Machine-learning estimates, not calculations

Calculations on a bcc W(110)/Pd3Te2(110) junction with ML-r²SCAN+rVV10 yield an ideal work of separation of 3.75 J m-2.
With ML-r²SCAN+rVV10, we obtain for a SrF2(110)/Cu3NbSe4(110) junction an ideal work of separation of 0.52 J m-2.
With ML-r²SCAN+rVV10, we obtain for CuAu(101) on NbO(110) (niobium monoxide structure) (remark: this method has passed no lab check, and failed one on pairs that react) an ideal work of separation of 2.47 J m-2.
Calculations on a trigonal La2O3(01-11)/ThO2(111) junction with ML-r²SCAN+rVV10 yield an ideal work of separation of 1.5 J m-2.
Calculations on a FeSn(20-21)/monoclinic MoO2(010) junction with ML-r²SCAN+rVV10 yield an ideal work of separation of 1.34 J m-2.
Calculations on a TiGe2(001)/MnTe(10-12) junction with ML-r²SCAN+rVV10 (remark: this method failed a lab check: work of separation) yield an ideal work of separation of 1.16 J m-2.
Calculations on P-3m1 HfTe2(0001) on Pm-3m TiRu(111) with ML-r²SCAN+rVV10 yield an ideal work of separation of 1.66 J m-2.
With ML-r²SCAN+rVV10, we obtain for the FeB-structured HfSi(111)/Al(111) interface (remark: this method has passed no lab check, and failed one on pairs that react) an ideal work of separation of 2.25 J m-2.